# Values estimated by a neural network for possibly hypothetical materials (not calculations)

compound; space group; method; shear elastic modulus [GPa]
Mo4WTa; Cmmm; ML-r2SCAN; 128